Within ML-r²SCAN, W4ZnPC2 (P-6m2, No. 187) is found to have a Drude plasma energy ħΩ_p of 4.73 eV.
Within ML-r²SCAN, MgNiRhGa (F-43m, No. 216) is found to have a Drude plasma energy ħΩ_p of 5.47 eV.
Y3MoO7 (Cmcm, No. 63) was studied in ML-r²SCAN, where its Drude plasma energy ħΩ_p equals 0.88 eV.
Within ML-r²SCAN, H4Sn3 (I4/mmm, No. 139) is found to have a Drude plasma energy ħΩ_p of 6.59 eV.
Y6MgZn5 (Immm, No. 71) was studied in ML-r²SCAN, where its Drude plasma energy ħΩ_p equals 3.18 eV.
Within ML-r²SCAN, BaLa2CuNi2C3 (Cm, No. 8) is found to have a Drude plasma energy ħΩ_p of 2.40 eV.
Within ML-r2SCAN+rVV10, La3MnSe2 (Immm) is found to have a Drude plasma energy ħΩ_p of 2.00 eV.
MoMg12Si3 (P4/mmm) was studied in ML-r²SCAN, where its Drude plasma energy ħΩ_p equals 3.75 eV.